Estimates for ideal, clean interfaces

## Ta₂GaC(0001) (P6₃/mmc)/ZrGe(110) (Pnma) junction
ML-estimated r2SCAN+rVV10 results
interfacial work of separation: 3.56 J m-2